Estimated by a model fitted to DFT

crystal  case  method  remark  ε(+6/+2) − E_V [eV]
monoclinic HfO2  Be_i defect as a nearest neighbour of the C-on-O substitution  ML-HSE06  shallow levels aren't counted  2.23